To the reader: each result here is what a machine-learned model estimates the named functional would give, not a calculation or measurement. Some random noise has been added.

For Sn(100) in contact with Ta-terminated aluminium diboride-type TaB2(0001) across an interface containing 1.0e15 O atoms per square centimetre (remark: not checked against measurements), the relaxed work of separation expected from surrogate r2SCAN meta-GGA is 0.1 J m⁻².
Based on surrogate r2SCAN meta-GGA, the relaxed work of adhesion for a film of Pd(111) on S-terminated 211 MAX-type Ti2SC(0001) with 3.2e14 atoms/cm² of Mn at the interface (remark: not checked against measurements) is estimated at 1.99 J m⁻².
Note that the surrogate r2SCAN+rVV10 impurity-modified work of separation for a layer of Cr(110) on a substrate of rock salt-type NaCl(001) with 9.7 atoms/nm² of F sandwiched between them (remark: this method failed a lab check: a work of adhesion's change between two substrates) is about 0.38 J m⁻².
The short answer is that the surrogate r2SCAN meta-GGA relaxed separation work (lower of the values for leaving the impurity on the film or on the substrate) for a film of Mg(0001) on rock salt-type ZrC(001) with 5.8 atoms of Ti per square nanometre at the interface (remark: not checked against measurements) is 1.8 J m⁻².
According to surrogate r2SCAN+rVV10, the relaxed work of separation (cost per unit area of detaching the film, with the impurity on the more favourable face) for HfO2(001) (tetragonal zirconia type) covered first with F at 0.21 monolayer coverage and then with Co(0001) (remark: this method failed a lab check: a work of adhesion's change between two substrates) equals 1.6 J m⁻².
Estimated impurity-modified work of separation for a film of Bi(0001) on Al-terminated 211 MAX-type V2AlC(0001) with 4.4 Cr atoms per square nanometre at the interface (remark: this method has passed no lab check, and failed one on pairs that react) (surrogate r2SCAN+rVV10): about 1.7 J m⁻².
Density functional theory with surrogate r2SCAN meta-GGA puts the relaxed adhesion energy (work per area to split the interface, minimized over which surface keeps the impurity) for the TiAl(101)/HfO2(101) (tetragonal zirconia type) interface with 7.8 atoms/nm² of B (remark: not checked against measurements) at 1.3 J m⁻².
